None of the values below was calculated or measured; each is a machine-learned estimate of what the named method would yield. Some random noise has been added.

With ML-estimated r2SCAN, the relaxed interfacial work of separation for the In(101)-on-MoSi-ended A15-type Mo$_{3}$Si(001) interface carrying 2.5 atoms/nm² of boron (remark: not checked against measurements) is 1.9 J m-2.
The interfacial work of separation obtained with ML-estimated r²SCAN+rVV10 for delafossite-type PtCoO$_{2}$(01$\bar{1}$2) covered first with 8.1 atoms/nm² of phosphorus and then with Au(001) (remark: this method has passed no lab check, and failed one on pairs that react) is 1.8 J m-2.
[ML-estimated HSE06] The binding energy Eb (energy released on pairing) for neutral pair from neutral constituents for a Hf(i)-Vac(As) pair in GaAs (gallium monoarsenide) is 2.4 eV.
For the Naᵢ-B_Ga complex in monoclinic gallium(III) oxide, the complex binding energy (positive if bound) for neutral defects expected from ML-estimated HSE06 is 2.10 eV.
In the ML-estimated r2SCAN description of the Ir(001)/Fe2P-type Pd$_{2}$Si(0001) stack with sulfur impurities at 7.4e14 cm⁻² between the layers (remark: not checked against measurements), the relaxed separation work (lower of the values for leaving the impurity on the film or on the substrate) is about 0.7 J m-2.
Within ML-estimated r²SCAN+rVV10, the relaxed separation work for Bi(0001) in contact with monoclinic tungsten trioxide-type WO$_{3}$($\bar{1}$01) across an interface containing chlorine at 1.33 monolayer coverage (remark: this method failed a lab check: a work of adhesion's change between two substrates) comes to 0.2 J m-2.
As for an interstitial lithium atom sitting between the Ta$_{5}$Si$_{3}$ film and the Si(111) surface (remark: an idealized interface), the interface segregation energy (referenced to the dopant inside the semiconductor, negative if the best interface site attracts it) with ML-estimated r2SCAN comes out at -0.52 eV.
Estimated binding energy Eb (neutral defects, > 0 is attractive) for Bi on O's site next to interstitial F in Cu2O (Pn-3m) (ML-estimated HSE06): 0.2 eV.
Estimated bulk-to-interface transfer energy (dopant energy at the best interface site minus that in the semiconductor) for an interface between Ca$_{5}$Ge$_{3}$ and SiGe(110) containing a substitutional arsenic atom (remark: an idealized interface) (ML-estimated r2SCAN): -2.52 eV.
The ML-estimated HSE06 prediction for the association energy for neutral pair from neutral constituents (positive = bound) of Ge_Zr–Ti_Zr in monoclinic ZrO2 is about 0.5 eV.
ML-estimated HSE06 puts the binding energy Eb for neutral defects (> 0 is attractive) for an interstitial Cl atom adjacent to an interstitial Mo atom (Cl_{i}–Mo_{i}) in cadmium telluride at 1.61 eV.
If you need the segregation energy (minimum dopant energy over interface sites minus its energy within the semiconductor) for bismuth on a host lattice site sitting between the CoSi$_{2}$ film and the SiGe(001) surface (remark: an idealized interface), ML-estimated r2SCAN gives -1.36 eV.
The ML-estimated r²SCAN+rVV10 relaxed interfacial work of separation for Ni(111) in contact with Si$_{3}$N$_{4}$(0001) (α-silicon nitride type) across an interface containing 11.6 atoms/nm² of nitrogen (remark: this method failed its lab check) is about 2.33 J m-2.
